Q: What does ML-r2SCAN give for a Hf2GeB2(20-21) slab in P63/mmc?
A: The surface energy σ is 2.28 J m-2.

Task: estimate the ML-r²SCAN+rVV10 result for a (001)-oriented surface of SnTe3 (tin telluride) in P4/nmm.
Answer: surface energy σ 0.24 J m-2